Machine-learning estimates, not calculations

estimated r2SCAN+rVV10 run on P21/m HfSe3(001) on F-43m InAs(110) finished: work of separation = 0.25 J/m²
estimated r2SCAN+rVV10 run on VIr3(111) [Pm-3m] deposited on LuIr2(111) [Fd-3m] finished: work of separation = 5.03 J/m²
estimated r2SCAN+rVV10 run on BaNbO3(111) [Pm-3m] deposited on Ti2AlN(0001) [P63/mmc] finished: work of separation = 2.52 J/m²
estimated r2SCAN+rVV10 run on LaZn5(11-21) [P6/mmm] deposited on BaTe2(112) [I4/mcm] (remark: this method failed a lab check: work of separation) finished: work of separation = 1.32 J/m²
estimated r2SCAN+rVV10 run on TaAs2(10-1) [C2/m] deposited on Zn(0001) [P63/mmc] finished: work of separation = 1.01 J/m²
estimated r2SCAN+rVV10 run on F-43m GaAs(110) on P-3m1 TiS2(0001) finished: work of separation = 0.26 J/m²
estimated r2SCAN+rVV10 run on TbZn(100) [Pm-3m] deposited on CuI(110) [F-43m] (remark: this method failed a lab check: work of separation) finished: work of separation = 1.83 J/m²
estimated r2SCAN+rVV10 run on Pnma NiSi(111) on P63/mmc Hf(10-11) finished: work of separation = 5.06 J/m²
estimated r2SCAN+rVV10 run on Zr(0001)/CaZrO3(001) (orthorhombic perovskite type) (remark: this method failed a lab check: a work of adhesion's change between two substrates) finished: work of separation = 2.19 J/m²
estimated r2SCAN+rVV10 run on Fm-3m Rb2SnCl6(110) on Pca21 ZrO2(110) finished: work of separation = 0.43 J/m²
estimated r2SCAN+rVV10 run on V3Sn(110) [Pm-3n] deposited on NbPd3(101) [I4/mmm] finished: work of separation = 5.3 J/m²
estimated r2SCAN+rVV10 run on W5Si3(110) [I4/mcm] deposited on Mo5Ge3(110) [I4/mcm] finished: work of separation = 5.14 J/m²